Formula & Theory & Remark & Work of separation W_sep [J m⁻²] \\
\hline
Nb(110) on YSi(111) (CrB structure) & ML-r²SCAN+rVV10 & this method failed a lab check & 3.09 \\
Zn(0001) on TiB(210) (FeB structure) & ML-r²SCAN+rVV10 & this method failed a lab check & 2.56 \\
Y(0001) on CeO2(110) (fluorite structure) & ML-r²SCAN+rVV10 & this method failed a lab check & 3.29 \\
palladium(001)/ditantalum silicide (112) interface & ML-r²SCAN+rVV10 & this method failed a lab check & 5.00 \\
lead(111)/Ti-terminated titanium tin carbide (0001) interface & ML-r²SCAN+rVV10 & this method failed a lab check & 2.80 \\
Rh(111) on YTaO4(010) (M′-fergusonite structure) & ML-r²SCAN+rVV10 & this method failed a lab check & 0.92 \\
aluminum(111)/platinum silicide (210) interface & ML-r²SCAN+rVV10 & this method failed a lab check & 2.12 \\
copper(001)/Mo-terminated dimolybdenum boride (001) interface & ML-r²SCAN+rVV10 & this method failed a lab check & 4.14 \\